{"formula": "CaS2", "sg": "Pa-3", "case": "at 300 K", "xc": "ML-DFT (r2SCAN)", "lattice thermal conductivity κ_l in the absence of isotopic disorder [W/m·K]": 4}
{"formula": "tetragonal K2GeBr2Cl4", "sg": "I4/mmm", "xc": "ML-r2SCAN+rVV10", "valence-band hole effective mass [m0]": 1.5}
{"formula": "amorphous SiO2-TiO2-B2O3 (33.5 mol% TiO2 and 1.5 mol% B2O3, balance SiO2)", "xc": "ML-DFT (r2SCAN)", "remark": "a learned potential made the glass", "dielectric constant κ (static)": 6.6}
{"formula": "BiOBr", "sg": "P4/nmm", "case": "(001) surface", "xc": "ML-DFT (r2SCAN)", "ionization potential (IP) [eV]": 7.4}
{"formula": "triclinic Fe15Pt40Bi(1 1 0)", "sg": "P1", "xc": "ML-DFT (PBEsol)", "work function φ [eV]": 5.1}
{"formula": "rhombohedral Sc6WO12", "sg": "R-3", "xc": "ML-r2SCAN+rVV10", "m_e* [m0]": 6}
{"formula": "YbF2GeFe", "sg": "I4mm", "xc": "ML-DFT (r2SCAN)", "compression modulus [GPa]": 75}
{"formula": "amorphous Ga0.5Zn0.3In0.2O1.35", "xc": "ML-r2SCAN+rVV10", "remark": "a learned potential made the glass", "Young modulus [GPa]": 104}
{"formula": "Li4TbMg3CoSi4", "sg": "P4/nmm", "xc": "ML-DFT (r2SCAN)", "intrinsic resistivity at 300 K [μΩ-cm]": 32}
{"formula": "orthorhombic Tl6Sb2As21Cl21(1 0 0)", "sg": "Aea2", "xc": "ML-r2SCAN+rVV10", "surface energy γ [J/m2]": 0.2}
{"formula": "cubic Al2Ge2O7", "sg": "Fd-3m", "xc": "ML-hybrid DFT (HSE06)", "high-frequency dielectric constant": 3.6}
{"formula": "triclinic Sr3Mg2NiTe2O12", "sg": "P-1", "xc": "ML-hybrid DFT (HSE06)", "predicted energy band gap [eV]": 4.2}